Machine-learning estimates, not calculations

| formula | symmetry | system | theory | remark | result |
|---|---|---|---|---|---|
| 3C-SiC | - | interstitial Zn atoms, q = 0 | ML-estimated r2SCAN | - | rate-limiting migration barrier 1.55 eV |
| monoclinic HfO2 | P21/c | B_Hf-Sr_Hf complex | estimated HSE06 | shallow levels aren't counted | E(0/-1) − E_VBM 0.85 eV |